Estimates, from a fitted model

# ML-estimated thermal expansion coefficient [ppm/K]; ML-estimated modulus of compression [GPa]
Li0.8H0.2I, 50.1, 15.0
KLuW1.6Cr0.4O8, 11.0, 103
Si0.94Ge0.06C, 2.6, 216
Rb2HgSe2, 27.6, 17.8
Li4H3IO3 (P2_1/m), 23.2, 18.0
trimagnesium diarsenate, 9.0, 82
Al1.002Fe0.003HO0.4Cl1.6, 20.5, 15.5
Si0.58Mn0.42, 11.4, 164
Sn0.95In0.05, 19.7, 49.3
As5Si4, 8.0, 49.4
Be3As2, 11.1, 83
Sr2Al5HO10, 9.7, 102
Na2HfF6, 22.2, 43.9
Ga6Te2S15, 13.3, 25.0
Ti0.99C0.45S0.05N0.51, 9.0, 260
Tb2Hf2V3FeO16, 4.1, 128